Predictions of a model fitted to DFT for real and hypothetical materials (not simulated directly):

Crystal, Functional, Remark, Result
4H-SiC/amorphous Pr0.8Si0.2O1.6 interface, ML-r2SCAN with hybrid band edges, a learned potential made the glass; this method failed a lab check; 4f levels left out, "conduction band offset (CBO, Pr0.8Si0.2O1.6 minus 4H-SiC) 0.73 eV"
Si3Ge/amorphous HfO2 interface, ML-r2SCAN with hybrid band edges, a learned potential made the glass; this method failed a lab check, "conduction band offset (CBO, HfO2 minus Si3Ge) 1.83 eV"
InGaAs2/amorphous YPO4 interface, ML-r2SCAN with hybrid band edges, a learned potential made the glass; this method failed a lab check, "conduction band offset (CBO, YPO4 minus InGaAs2) 4.15 eV"
GaN/amorphous Cu0.7Zr0.3O1.3 interface, ML-r2SCAN with hybrid band edges, a learned potential made the glass; this method failed a lab check, "conduction band offset (CBO, Cu0.7Zr0.3O1.3 minus GaN) 0.67 eV"
GaN/amorphous NbTaO5 interface, ML-r2SCAN with hybrid band edges, a learned potential made the glass; this method failed a lab check, "conduction band offset (CBO, NbTaO5 minus GaN) 0.89 eV"
GaN/amorphous Ta0.7Sm0.3O2.2 interface, ML-r2SCAN with hybrid band edges, a learned potential made the glass; this method failed a lab check; 4f levels left out, "conduction band offset (CBO, Ta0.7Sm0.3O2.2 minus GaN) 1.53 eV"
Si/amorphous Si0.7P0.3O2.15 interface, ML-r2SCAN with hybrid band edges, a learned potential made the glass; this method failed a lab check, "conduction band offset (CBO, Si0.7P0.3O2.15 minus Si) 3.33 eV"
1L WSe2/amorphous Y0.6Al0.4O1.5 interface, ML-r2SCAN with hybrid band edges, a learned potential made the glass; this method failed a lab check, "conduction band offset (CBO, Y0.6Al0.4O1.5 minus WSe2) 2.44 eV"
4H-SiC/amorphous Ti0.8B0.2O1.9 interface, ML-r2SCAN with hybrid band edges, a learned potential made the glass; this method failed a lab check, "conduction band offset (CBO, Ti0.8B0.2O1.9 minus 4H-SiC) -0.21 eV"
amorphous Al0.9Be0.1O1.24N0.14 on InSb, ML-r2SCAN with hybrid band edges, a learned potential made the glass; this method failed a lab check, "conduction band offset (CBO, Al0.9Be0.1O1.24N0.14 minus InSb) 3.32 eV"
amorphous Ta0.6P0.4O2.5 on GaSb, ML-r2SCAN with hybrid band edges, a learned potential made the glass; this method failed a lab check, "conduction band offset (CBO, Ta0.6P0.4O2.5 minus GaSb) 1.51 eV"
1L WS2/amorphous Si0.1Hf0.9O2 interface, ML-r2SCAN with hybrid band edges, a learned potential made the glass; this method failed a lab check, "conduction band offset (CBO, Hf0.9Si0.1O2 minus WS2) 1.93 eV"
3C-SiC/amorphous Si2Ta2O9 interface, ML-r2SCAN with hybrid band edges, a learned potential made the glass; this method failed a lab check, "conduction band offset (CBO, Si2Ta2O9 minus 3C-SiC) 1.85 eV"
SiGe/amorphous Ra2Y2O5 interface, ML-r2SCAN with hybrid band edges, a learned potential made the glass; this method failed a lab check, "conduction band offset (CBO, Ra2Y2O5 minus SiGe) 1.52 eV"
4H-SiC/amorphous B0.5Ba0.5O1.07N0.12 interface, ML-r2SCAN with hybrid band edges, a learned potential made the glass; this method failed a lab check, "conduction band offset (CBO, B0.5Ba0.5O1.07N0.12 minus 4H-SiC) 0.53 eV"
1L WS2/amorphous Nd0.5Mg0.5O1.5La0.17 interface, ML-r2SCAN with hybrid band edges, a learned potential made the glass; this method failed a lab check; 4f levels left out, "conduction band offset (CBO, Nd0.5Mg0.5O1.5La0.17 minus WS2) 3.14 eV"
amorphous Sc0.5Ti0.5O1.27N0.32 on monolayer WS2, ML-r2SCAN with hybrid band edges, a learned potential made the glass; this method failed a lab check, "conduction band offset (CBO, Sc0.5Ti0.5O1.27N0.32 minus WS2) 0.78 eV"
amorphous B2Ge2O7 on GaN, ML-r2SCAN with hybrid band edges, a learned potential made the glass; this method failed a lab check, "conduction band offset (CBO, B2Ge2O7 minus GaN) 2.39 eV"
1L WSe2/amorphous Sn0.4Zr0.6O2 interface, ML-r2SCAN with hybrid band edges, a learned potential made the glass; this method failed a lab check, "conduction band offset (CBO, Zr0.6Sn0.4O2 minus WSe2) -0.16 eV"
InAs/amorphous Al0.7Sc0.3O1.29N0.14 interface, ML-r2SCAN with hybrid band edges, a learned potential made the glass; this method failed a lab check, "conduction band offset (CBO, Al0.7Sc0.3O1.29N0.14 minus InAs) 3.47 eV"
1L WSe2/amorphous P0.8Y0.2O2.3 interface, ML-r2SCAN with hybrid band edges, a learned potential made the glass; this method failed a lab check, "conduction band offset (CBO, P0.8Y0.2O2.3 minus WSe2) 2.36 eV"
amorphous B0.9Y0.1O1.5 on GaN, ML-r2SCAN with hybrid band edges, a learned potential made the glass; this method failed a lab check, "conduction band offset (CBO, B0.9Y0.1O1.5 minus GaN) 4.28 eV"
Ge/amorphous Si0.7Nb0.3O2.15 interface, ML-r2SCAN with hybrid band edges, a learned potential made the glass; this method failed a lab check, "conduction band offset (CBO, Si0.7Nb0.3O2.15 minus Ge) 2.23 eV"
InGaAs2/amorphous AlN0.14O1.29 interface, ML-r2SCAN with hybrid band edges, a learned potential made the glass; this method failed a lab check, "conduction band offset (CBO, Al1O1.29N0.14 minus InGaAs2) 2.88 eV"
GaN/amorphous Si0.6Be0.4O0.97N0.42 interface, ML-r2SCAN with hybrid band edges, a learned potential made the glass; this method failed a lab check, "conduction band offset (CBO, Si0.6Be0.4O0.97N0.42 minus GaN) 3.40 eV"
1L WSe2/amorphous Ti0.8Ho0.2O1.9 interface, ML-r2SCAN with hybrid band edges, a learned potential made the glass; this method failed a lab check; 4f levels left out, "conduction band offset (CBO, Ti0.8Ho0.2O1.9 minus WSe2) 0.08 eV"
Ge/amorphous Y0.6Si0.4O1.7 interface, ML-r2SCAN with hybrid band edges, a learned potential made the glass; this method failed a lab check, "conduction band offset (CBO, Y0.6Si0.4O1.7 minus Ge) 3.23 eV"
GaN/amorphous Ti0.8Hf0.2O1.45N0.36 interface, ML-r2SCAN with hybrid band edges, a learned potential made the glass; this method failed a lab check, "conduction band offset (CBO, Ti0.8Hf0.2O1.45N0.36 minus GaN) 0.32 eV"
amorphous LaYO3 on InGaAs2, ML-r2SCAN with hybrid band edges, a learned potential made the glass; this method failed a lab check, "conduction band offset (CBO, LaYO3 minus InGaAs2) 2.66 eV"
GaN/amorphous Dy0.8Ta0.2O1.7 interface, ML-r2SCAN with hybrid band edges, a learned potential made the glass; this method failed a lab check; 4f levels left out, "conduction band offset (CBO, Dy0.8Ta0.2O1.7 minus GaN) 1.57 eV"
InGaAs2/amorphous Si0.4Hf0.6O2 interface, "ML-r2SCAN with hybrid band edges, after melting in r2SCAN", this method failed a lab check, "conduction band offset (CBO, Hf0.6Si0.4O2 minus InGaAs2) 3.49 eV"
Si/amorphous Al2Hf2O7 interface, ML-r2SCAN with hybrid band edges, a learned potential made the glass; this method failed a lab check, "conduction band offset (CBO, Al2Hf2O7 minus Si) 1.59 eV"